Machine-learning estimates (not calculations)

With ML-r²SCAN, we obtain for non-crystalline Te-Si-Ge-La (20 at.% Si, 9 at.% Ge and 7 at.% La, balance Te) (remark: a learned potential made the glass) a low-frequency dielectric constant of 15.4. With ML-r²SCAN, we obtain for non-crystalline gallium niobium tantalum oxide (Ga0.57Nb0.37Ta0.06O1.93) (remark: a learned potential made the glass) a low-frequency dielectric constant of 14.3. Calculations on amorphous Si65B35 oxynitride with 43% N with ML-r²SCAN (remark: a learned potential made the glass) yield a low-frequency dielectric constant of 5.07. Calculations on non-crystalline lanthanum barium magnesium oxide (La0.71Ba0.19Mg0.1O1.355) with ML-r²SCAN (remark: a learned potential made the glass) yield a low-frequency dielectric constant of 23.3. With ML-r²SCAN, we obtain for non-crystalline Si-B-Zr-Mg-O (cation ratio Si:B:Zr:Mg = 79:14:4:3) (remark: a learned potential made the glass) a low-frequency dielectric constant of 4.11. Calculations on amorphous Co64Zn36 oxide with ML-r²SCAN (remark: a learned potential made the glass) yield a low-frequency dielectric constant of 13.5. With ML-r²SCAN, we obtain for amorphous Zr95Ga5 oxide (remark: a learned potential made the glass) a low-frequency dielectric constant of 23.6. With ML-r²SCAN, we obtain for non-crystalline Te-Sn-Ge-Se (30 at.% Sn, 20 at.% Ge and 15 at.% Se, balance Te) (remark: a learned potential made the glass) a low-frequency dielectric constant of 38.6. Calculations on a-Si<sub>0.67</sub>La<sub>0.24</sub>Al<sub>0.09</sub>O<sub>1.84</sub> with ML-r²SCAN (remark: a learned potential made the glass) yield a low-frequency dielectric constant of 8.4. With ML-r²SCAN, we obtain for amorphous Al64Hf32Y4 oxide (remark: a learned potential made the glass) a low-frequency dielectric constant of 12.4. With ML-r²SCAN, we obtain for non-crystalline Hf20.7Sc9.6Al6.6O58.1N5 (remark: a learned potential made the glass) a low-frequency dielectric constant of 18.6. Calculations on non-crystalline tantalum zirconium oxide (Ta0.65Zr0.35O2.325) with ML-r²SCAN (remark: a learned potential made the glass) yield a low-frequency dielectric constant of 20.3.